Machine-learning estimates, not calculations

Q: What does estimated r2SCAN+rVV10 give for monoclinic PbTi3O7(001) on top of trigonal Sm2O2S(0001)?
A: The W_sep is 1.86 J m-2.

Task: estimate the estimated r2SCAN+rVV10 result for hexagonal K3Bi(0001) on top of orthorhombic CaSO4(100).
Answer: W_sep 0.49 J m-2

Task: estimate the estimated r2SCAN+rVV10 result for rhombohedral RhF3(0001) on top of orthorhombic FeP2(010).
Answer: W_sep 2.44 J m-2

Task: estimate the estimated r2SCAN+rVV10 result for tetragonal Sn(101) on top of MAX-phase Ti2AlN(10-10).
Answer: W_sep 1.83 J m-2

Q: What does estimated r2SCAN+rVV10 give for Pm-3m FeNi3(110) on Immm Sr2PdO3(001) (remark: this method failed a lab check: work of separation)?
A: The W_sep is 1.79 J m-2.

Q: What does estimated r2SCAN+rVV10 give for hexagonal Nb2AlC(10-10) on top of cubic AlP(110) (remark: this method failed a lab check: work of separation)?
A: The W_sep is 1.26 J m-2.

Q: What does estimated r2SCAN+rVV10 give for CuAu(101) on CaO(110) (rock salt structure) (remark: this method failed a lab check: a work of adhesion's change between two substrates)?
A: The W_sep is 1.51 J m-2.

Task: estimate the estimated r2SCAN+rVV10 result for hexagonal LaZn5(0001) on top of 413 MAX phase AlTi4N3(0001).
Answer: W_sep 3.88 J m-2

Task: estimate the estimated r2SCAN+rVV10 result for hexagonal VP(10-10) on top of tetragonal CuGaTe2(103) (remark: this method failed a lab check: work of separation).
Answer: W_sep 0.99 J m-2

Task: estimate the estimated r2SCAN+rVV10 result for R-3m Pt2Te3(0001) on C2/m As2Te3(100) (remark: this method failed a lab check: work of separation).
Answer: W_sep 0.23 J m-2

Task: estimate the estimated r2SCAN+rVV10 result for cubic TiC(100) on top of scheelite-type ZrGeO4(001) (remark: this method failed a lab check: work of separation).
Answer: W_sep 1.02 J m-2

Task: estimate the estimated r2SCAN+rVV10 result for Ta(110) on a MoO2(−101) (tugarinovite type) substrate (remark: this method has passed no lab check, and failed one on pairs that react).
Answer: W_sep 3.95 J m-2

Q: What does estimated r2SCAN+rVV10 give for orthorhombic BaZnF4(110) on top of orthorhombic CsCuO(110)?
A: The W_sep is 0.66 J m-2.

Task: estimate the estimated r2SCAN+rVV10 result for Pt(111) on a CaZrO3(001) (orthorhombic perovskite type) substrate (remark: this method failed a lab check: a work of adhesion's change between two substrates).
Answer: W_sep 1.41 J m-2

Q: What does estimated r2SCAN+rVV10 give for cubic SiGe(110) on top of monoclinic MgV2O6(001)?
A: The W_sep is 0.87 J m-2.

Task: estimate the estimated r2SCAN+rVV10 result for orthorhombic NiSi(111) on top of cubic LaMg2(100).
Answer: W_sep 2.75 J m-2

Task: estimate the estimated r2SCAN+rVV10 result for tetragonal ZrSiS(001) on top of tetragonal CuAu(110).
Answer: W_sep 1.01 J m-2

Q: What does estimated r2SCAN+rVV10 give for orthorhombic Ti9Se2(010) on top of cubic ScAl3(111)?
A: The W_sep is 2.18 J m-2.

Task: estimate the estimated r2SCAN+rVV10 result for cubic La(100) on top of monoclinic HfO2(10-1) (remark: this method failed a lab check: work of separation).
Answer: W_sep 1.72 J m-2

Task: estimate the estimated r2SCAN+rVV10 result for cubic SrO(100) on top of orthorhombic OsP2(101).
Answer: W_sep 0.96 J m-2

Q: What does estimated r2SCAN+rVV10 give for trigonal MgBe2N2(0001) on top of cubic AlP(111)A?
A: The W_sep is 0.67 J m-2.

Task: estimate the estimated r2SCAN+rVV10 result for rhombohedral HgIn(11-20) on top of tetragonal CoGa3(111).
Answer: W_sep 1.54 J m-2

Q: What does estimated r2SCAN+rVV10 give for monoclinic HgCdO2(11-1) on top of orthorhombic CsS(010)?
A: The W_sep is 0.51 J m-2.

Q: What does estimated r2SCAN+rVV10 give for rhombohedral CaCN2(01-12) on top of α-CdP2(100)?
A: The W_sep is 0.73 J m-2.